These calculated values have been blurred a little, so none is exact

When B_i diffusion in cubic C (space group Fd-3m) (diamond-cubic, charge state +1) is calculated with approximate DFT-r2SCAN, the migration barrier (in all three dimensions) is 0.77 eV.
When Si_i diffusion in monoclinic ZnGaInO4 (space group P2/m) (ordered crystalline, charge state +4) is calculated with approximate DFT-r2SCAN (remark: In r2SCAN a form with the displaced host atom further from the guest, or the host further rearranged, lies up to 0.4 eV below the lowest compact form), the migration barrier (along [0 1 0]) is 2.24 eV.